Machine-learning estimates, not calculations

* c-Si, arsenic-copper pair (As_Si–Cu_i): ML-HSE06 binding energy of the complex for neutral pair from neutral constituents (positive if bound) 0.43 eV
* rhombohedral LaAlO3 (R-3c), Be on Al's site next to Cd on Al's site: ML-HSE06 binding energy of the complex for (Be_Al–Cd_Al)⁰ from Be_Al⁰ + Cd_Al⁰ (positive if bound) 0.67 eV
* m-HfO2, barium-rhenium pair (Ba_Hf–Re_Hf): ML-HSE06 binding energy of the complex for (Ba_Hf–Re_Hf)²⁺ from Ba_Hf¹⁻ + Re_Hf³⁺ (positive if bound) 1 eV
* α-quartz GeO2 (No. 152), cadmium-carbon pair (Cd_Ge–C_i): ML-predicted HSE06 binding energy of the complex for (Cd_Ge–C_i)²⁺ from Cd_Ge⁰ + C_i²⁺ (positive if bound) 2.11 eV
* 4H-SiC, zinc-hydrogen pair (Zn_Si–H_i): surrogate HSE06 binding energy of the complex for n-type limit, EF = Ec (positive if bound) -0.41 eV
* bixbyite In2O3, calcium-calcium pair (Ca_In–Ca_In): surrogate HSE06 binding energy of the complex for (Ca_In–Ca_In)⁰ from Ca_In⁰ + Ca_In⁰ (positive if bound) 0.9 eV
* wurtzite ZnO (No. 186), aluminum-gallium pair (Al_Zn–Ga_O): surrogate HSE06 binding energy of the complex for EF = Ev + Eg/2 (positive if bound) -0.28 eV
* sinoite (Si2N2O), carbon-potassium pair (C_i–K_i): estimated HSE06 binding energy of the complex for EF = Ev + Eg/2 (positive if bound) 0.73 eV